1. NaPr(SeO$_{4}$)$_{2}$ [P$\bar{1}$], N-for-O substitution: ML-r2SCAN with HSE06 band edges (remark: further charges may be stable; 4f levels left out) transition level above valence band (0/-1) 3.40 eV
2. P$_{2}$O$_{5}$ [P2$_{1}$], O vacancy: ML-r2SCAN with HSE06 band edges (remark: further charges may be stable) transition level above valence band (0/-1) 5.49 eV
3. Zr$_{3}$Sn$_{2}$Se$_{8}$ [C2/m], Mn-for-Zr substitution: ML-DD-RSH-CAM (remark: further charges may be stable) transition level above valence band (0/-1) 0.07 eV
4. Ca$_{5}$Si$_{2}$N$_{6}$ [C2/m], Zn-for-Ca substitution: ML-r2SCAN with HSE06 band edges (remark: further charges may be stable) transition level above valence band (0/-1) 3.21 eV
5. Ca$_{2}$NF [Fd$\bar{3}$m], Se-for-F substitution: ML-r2SCAN with HSE06 band edges (remark: further charges may be stable) transition level above valence band (0/-1) 0.74 eV
6. Zn$_{5}$Se$_{4}$S [R3m], Se vacancy: ML-DD-RSH-CAM (remark: further charges may be stable) transition level above valence band (0/-1) 2.78 eV
7. orthorhombic BaSi$_{2}$O$_{5}$, N-for-O substitution: ML-r2SCAN+rVV10 with HSE06 band edges (remark: further charges may be stable) transition level above valence band (0/-1) 2.60 eV
8. Ba$_{3}$Y$_{2}$Ti$_{2}$MoO$_{13}$ [C2/c], Nb-for-Mo substitution: ML-HSE06 hybrid DFT (remark: further charges may be stable) transition level above valence band (0/-1) 0.79 eV
9. MnZnTeS [F$\bar{4}$3m], N-for-Te substitution: ML-HSE06 hybrid DFT (remark: further charges may be stable) transition level above valence band (0/-1) 0.12 eV
10. CdP$_{2}$ [P2$_{1}$/c], C-for-P substitution: ML-r2SCAN+rVV10 with HSE06 band edges (remark: further charges may be stable) transition level above valence band (0/-1) 0.45 eV
11. BaAu2O2 [I4/mmm], O vacancy: ML-DD-RSH-CAM (remark: further charges may be stable) transition level above valence band (0/-1) 2.57 eV
12. TeO$_{2}$ [C2/c], vanadium-for-Te substitution: ML-DD-RSH-CAM (remark: further charges may be stable) transition level above valence band (0/-1) 1.80 eV
13. orthorhombic Ca$_{2}$Ge, Al-for-Ge substitution: ML-r2SCAN with HSE06 band edges (remark: further charges may be stable) transition level above valence band (0/-1) 0.28 eV
14. Sc3SbO6 [R-3], Sc vacancy: ML-DD-RSH-CAM (remark: further charges may be stable) transition level above valence band (0/-1) 0.96 eV
15. LiAlSi$_{3}$N$_{5}$ [Cm], Li vacancy: ML-HSE06 hybrid DFT (remark: further charges may be stable) transition level above valence band (0/-1) 0.74 eV
16. CaLaAgSeS$_{2}$ [Pnma], Se-on-S antisite defect: ML-r2SCAN with HSE06 band edges (remark: further charges may be stable) transition level above valence band (0/-1) 2.48 eV
17. In3AlN4 [Cm], Mg on In's site: ML-HSE06 hybrid DFT (remark: further charges may be stable) transition level above valence band (0/-1) 0.13 eV
18. CsNaTe [P4/nmm], O-for-Te substitution: ML-r2SCAN+rVV10 with HSE06 band edges (remark: further charges may be stable) transition level above valence band (0/-1) 3.11 eV
19. BaMoO4 [I41/a], Cl on O's site: ML-DD-RSH-CAM (remark: further charges may be stable) transition level above valence band (0/-1) 6.24 eV
20. ZrO2 [P21/c], Nb on Zr's site: ML-PBE0 (remark: further charges may be stable) transition level above valence band (0/-1) 4.66 eV
21. Ga$_{4}$GeO$_{8}$ [C2/m], Sn-for-Ga substitution: ML-DD-RSH-CAM (remark: further charges may be stable) transition level above valence band (0/-1) 5.86 eV
22. Ni$_{2}$CdSnS$_{4}$ [I$\bar{4}$2m], Ni vacancy: ML-HSE06 hybrid DFT (remark: further charges may be stable) transition level above valence band (0/-1) 0.40 eV
23. Lu$_{2}$Ti$_{2}$O$_{5}$S$_{2}$ [I4/mmm], Co-for-Ti substitution: ML-HSE06 hybrid DFT (remark: further charges may be stable) transition level above valence band (0/-1) 0.00 eV
24. P [P3$_{1}$21], vacancy: ML-DD-RSH-CAM (remark: further charges may be stable) transition level above valence band (0/-1) 0.80 eV
25. InSbSe [Pm], N on Se's site: ML-HSE06 hybrid DFT (remark: further charges may be stable) transition level above valence band (0/-1) 0.26 eV
26. CaMgZnP$_{2}$ [P3m1], Sb-for-P substitution: ML-r2SCAN+rVV10 with HSE06 band edges (remark: further charges may be stable) transition level above valence band (0/-1) 1.90 eV
27. HgCdTe$_{2}$ [P$\bar{4}$m2], Li-for-Cd substitution: ML-r2SCAN+rVV10 with HSE06 band edges (remark: further charges may be stable) transition level above valence band (0/-1) 0.02 eV
28. AcAgSe2 [P212121], Zr on Ac's site: ML-HSE06 hybrid DFT (remark: further charges may be stable) transition level above valence band (0/-1) 2.00 eV
29. Hf2(CN2)N2 [P-3m1], Ga on Hf's site: ML-r2SCAN with HSE06 band edges (remark: further charges may be stable) transition level above valence band (0/-1) 0.44 eV
30. Ag$_{2}$Ga$_{2}$OSe$_{3}$ [C2], O vacancy: ML-DD-RSH-CAM (remark: further charges may be stable) transition level above valence band (0/-1) 1.64 eV
31. Al$_{4}$CO$_{4}$ [Cmc2$_{1}$], C vacancy: ML-HSE06 hybrid DFT (remark: further charges may be stable) transition level above valence band (0/-1) 4.50 eV
32. YScO$_{3}$ [Ibca], Br-for-O substitution: ML-HSE06 hybrid DFT (remark: further charges may be stable) transition level above valence band (0/-1) 5.11 eV